Approximate values: calculated results with some random noise added.

Next is the (Fe_Ga–C_O) defect complex in beta-gallium sesquioxide (#12) (remark: the host may rearrange around C_O–Fe_Ga(+6); C_O–Fe_Ga(+6) may not be converged; C_O(+5) may not be converged), where approximate HSE06 puts the Eb (> 0 is attractive) for Fermi level at the host's own trapped hole's level at about 2.53 eV.
For H as an interstitial at the interface of AlN on GaN(0001) (2.85×10¹⁴ per cm²), the partitioning energy (bulk AlN minus bulk GaN) expected from approximate HSE06 is -0.1 eV.
The table lists the approximate r2SCAN+rVV10 with HSE06 band edges n-type Schottky barrier for ML HfS2 supported on Pb (100) (remark: this method failed a lab check: a barrier's change between two contacts, against spectra) as about 0.76 eV.
Turning to the (Sr_Hf–Si_Hf) defect complex in ferroelectric orthorhombic hafnium(IV) oxide (remark: the host may rearrange around Si_Hf–Sr_Hf(0)), the approximate HSE06 metastable transition level ε(-1/0) measured down from the CBM amounts to 4.46 eV.
The value we adopt for the approximate r²SCAN unrelaxed interfacial separation energy per unit area of LaMg on amorphous ZrO2 (remark: a learned potential made the glass) is about 2.76 J/m2.
In the approximate r2SCAN+rVV10 description of ML α-In2Se3 (tetrahedral In down) supported on Mo (100) (remark: the sheet didn't stay whole), the unrelaxed separation energy per unit area is 5.22 J/m2.
Approximate r²SCAN | V_Au-mediated Al_Au diffusion in gold | vacancy formation energy E_f | about 0.27 eV
For a Na0.5K0.5TaO3/Sr0.5Ca0.5Sn0.25Ge0.75O3 heterostructure, (001) orientation, at the in-plane lattice constant of K0.5Na0.5TaO3, the valence band offset Ev(first layer) − Ev(second layer) expected from approximate dielectric-dependent hybrid+SOC is -0.11 eV.
The Eb (> 0 is attractive) for neutral defects obtained with approximate HSE06 for the (H_i–C_O) defect complex in baddeleyite-type hafnium(IV) oxide is about 4.29 eV.
For the S-doped Mo Σ5(310) GB (interstitial site 1), the energy of segregation per defect expected from approximate r2SCAN (Ansatz, on a learned potential's structure, mesh ang: 32) is about -2.72 eV.
The entry for the (V_Sn–Sb_Sn) defect complex in rutile tin(IV) oxide (remark: the host may rearrange around Sb_Sn–v_Sn(0); Sb_Sn–v_Sn can rearrange into a lower defect; v_Sn(0) can rearrange into a lower defect; the host may rearrange around v_Sn(0); v_Sn can rearrange into a lower defect) records the approximate HSE06 Eb (> 0 is attractive) for neutral defects as 1.5 eV.
Using approximate HSE06, we find that the metastable transition level ε(+1/+2) measured from the VBM for N on O's site next to N on O's site in β-Ga2O3 (C2/m) is about 2.8 eV.
Based on approximate r²SCAN, the transition level ε(-1/0) measured from the VBM for the (F_i–N_O) defect complex in indium gallium zinc oxide (#10, ordered mixed crystal) (remark: N_O–F_i(0) can rearrange into a lower defect; the host may rearrange around N_O–F_i(0); N_O–F_i can rearrange into a lower defect) is estimated at about 1.1 eV.
Based on approximate r²SCAN, the activation energy of the diffusion coefficient for V_W-mediated Zn_W diffusion in wolfram is estimated at 5.6 eV.
Method: approximate HSE06; property: transition level ε(-2/-1) measured from the VBM; structure: Be on Al's site next to Be on Al's site in zinc-blende AlAs (F-43m); value: about 0.9 eV.
Checked the approximate HSE06 shift of the VBO and CBO (In0.25Ga0.75N − GaN) for the Fe-for-Ga or Fe-for-In substitution at the heterointerface of In0.25Ga0.75N on (0001)-oriented GaN (2.85 x 10^14 cm^-2) (remark: a nearly equal site gives another shift) and got about -0.04 eV.
